Rough figures, taken from calculations and perturbed at random

{"formula": "monoclinic zirconium(IV) oxide", "sg": "P2₁/c, #14", "case": "diffusion of interstitial gold, q = +3", "xc": "approximate DFT-HSE06", "energy barrier for migration within the (1 0 0) plane [eV]": 3.31}
{"formula": "AlN (aluminium nitride)", "case": "diffusion of interstitial nickel, q = +2, unpaired electrons: 2", "xc": "approximate DFT-HSE06", "energy barrier for migration within the (0 0 1) plane [eV]": 1.85}
{"formula": "AlAs (aluminium arsenide)", "case": "diffusion of interstitial iron, q = +1, unpaired electrons: 3", "xc": "approximate DFT-r2SCAN", "energy barrier for three-dimensional migration [eV]": 0.51}
{"formula": "Al2O3", "sg": "C2/m", "case": "F migration by the vacancy mechanism, θ-phase, on O's site, paired with a vacancy of O, charge +3", "xc": "approximate DFT-r2SCAN", "remark": "The guest and the vacancy have formal charges of one sign, so they may repel, and be kept together only by the definition", "migration energy barrier along the [0 1 0] direction [eV]": 1.91}
{"formula": "SiC", "sg": "F-43m", "case": "Br migration by the interstitial mechanism, 3C, charge +1", "xc": "approximate DFT-r2SCAN", "remark": "r2SCAN's barrier changed by -0.31 eV from the smaller supercell to the larger, so it may not be converged in the cell's size; In r2SCAN a form with the displaced host atom further from the guest, or the host further rearranged, lies up to 0.4 eV below the lowest compact form", "energy barrier for three-dimensional migration [eV]": 1.45}
{"formula": "bixbyite yttrium sesquioxide", "sg": "Ia3̄, #206", "case": "diffusion of interstitial helium, q = 0", "xc": "approximate DFT-r2SCAN", "energy barrier for three-dimensional migration [eV]": 0.53}
{"formula": "Cu (copper)", "case": "V_Cu-mediated Cr_Cu diffusion", "xc": "approximate DFT-r2SCAN", "energy barrier for three-dimensional migration [eV]": 0.56}
{"formula": "ZrN", "sg": "Fm-3m", "case": "O migration by the vacancy mechanism, rock-salt, on N's site, paired with a vacancy of N", "xc": "approximate DFT-r2SCAN", "energy barrier for three-dimensional migration [eV]": 3.77}
{"formula": "HfZrO4", "sg": "Pc", "case": "Ta migration by the interstitial mechanism, ordered ferroelectric, charge +2, unpaired electrons: 1", "xc": "approximate DFT-r2SCAN", "migration energy barrier along the [0 0 1] direction [eV]": 2.55}
{"formula": "Si (elemental silicon)", "case": "diffusion of interstitial tantalum, q = +1, unpaired electrons: 2", "xc": "approximate DFT-r2SCAN", "energy barrier for three-dimensional migration [eV]": 2.25}
{"formula": "bulk 2H-tungsten(IV) sulfide", "sg": "P6₃/mmc, #194", "case": "diffusion of interstitial gallium, q = +1", "xc": "approximate DFT-r2SCAN", "remark": "r2SCAN's barrier changed by -0.15 eV from the smaller supercell to the larger, so it may not be converged in the cell's size", "energy barrier for migration within the (0 0 1) plane [eV]": 1.38}
{"formula": "ordered crystalline indium gallium zinc oxide", "sg": "P2/m, #10", "case": "diffusion of interstitial magnesium, q = +2", "xc": "approximate DFT-r2SCAN", "migration energy barrier along the [0 1 0] direction [eV]": 0.96}
{"formula": "WSe2", "sg": "P63/mmc", "case": "Pd migration by the interstitial mechanism, bulk 2H, charge 0", "xc": "approximate DFT-r2SCAN", "energy barrier for migration within the (0 0 1) plane [eV]": 0.82}
{"formula": "HfSiO4", "sg": "I41/amd", "case": "Cl migration by the vacancy mechanism, zircon-type, on O's site, paired with a vacancy of O, charge +1", "xc": "approximate DFT-r2SCAN", "remark": "At the highest saddle the closed shell isn't the lowest electronic state", "energy barrier for three-dimensional migration [eV]": 4.32}
{"formula": "cuprite red copper oxide", "sg": "Pn3̄m, #224", "case": "diffusion of interstitial magnesium, q = +2", "xc": "approximate DFT-r2SCAN", "remark": "The lowest form's or the saddle's largest moves, in the smaller cell and then in HSE06, add up to over 0.8 Å, so HSE06's value is less sure", "energy barrier for three-dimensional migration [eV]": 0.55}
{"formula": "In2O3", "sg": "Ia-3", "case": "Mg migration by the vacancy mechanism, bixbyite, on In's site, paired with a vacancy of In, charge -4", "xc": "approximate DFT-r2SCAN", "remark": "The guest and the vacancy have formal charges of one sign, so they may repel, and be kept together only by the definition", "energy barrier for three-dimensional migration [eV]": 1.92}
{"formula": "Mo (molybdenum)", "case": "V_Mo-mediated In_Mo diffusion", "xc": "approximate DFT-r2SCAN", "energy barrier for three-dimensional migration [eV]": 1.68}
{"formula": "TiO2", "sg": "I41/amd", "case": "Sc migration by the vacancy mechanism, anatase, on Ti's site, paired with a vacancy of Ti, charge -5", "xc": "approximate DFT-r2SCAN", "remark": "The guest and the vacancy have formal charges of one sign, so they may repel, and be kept together only by the definition", "energy barrier for migration within the (1 0 1̄) plane [eV]": 2.12}
{"formula": "HfO2", "sg": "P21/c", "case": "Ti migration by the vacancy mechanism, monoclinic, on Hf's site, paired with a vacancy of Hf, charge -4", "xc": "approximate DFT-r2SCAN", "migration energy barrier along the [0 0 1] direction [eV]": 2.48}
{"formula": "rutile tin(IV) oxide", "sg": "P4₂/mnm, #136", "case": "V_Sn-mediated Sc_Sn diffusion, q = -5", "xc": "approximate DFT-r2SCAN", "remark": "r2SCAN's barrier changed by -0.33 eV from the smaller supercell to the larger, so it may not be converged in the cell's size; The guest and the vacancy have formal charges of one sign, so they may repel, and be kept together only by the definition", "energy barrier for three-dimensional migration [eV]": 2.66}
{"formula": "hexagonal lanthanum sesquioxide", "sg": "P3̄m1, #164", "case": "diffusion of interstitial phosphorus, q = +5", "xc": "approximate DFT-HSE06", "remark": "The lowest form's or the saddle's largest moves, in the smaller cell and then in HSE06, add up to over 0.8 Å, so HSE06's value is less sure", "energy barrier for migration within the (0 0 1) plane [eV]": 2.59}
{"formula": "InP (indium monophosphide)", "case": "V_P-mediated Se_P diffusion, q = +2", "xc": "approximate DFT-HSE06", "remark": "The guest and the vacancy have formal charges of one sign, so they may repel, and be kept together only by the definition", "energy barrier for three-dimensional migration [eV]": 2.48}
{"formula": "β-gallium sesquioxide", "sg": "C2/m, #12", "case": "diffusion of interstitial argon, q = 0", "xc": "approximate DFT-r2SCAN", "migration energy barrier along the [0 1 0] direction [eV]": 0.2}
{"formula": "ordered zinc-blende SiGe", "sg": "F4̄3m, #216", "case": "diffusion of interstitial phosphorus, q = -1", "xc": "approximate DFT-HSE06", "energy barrier for three-dimensional migration [eV]": 0.34}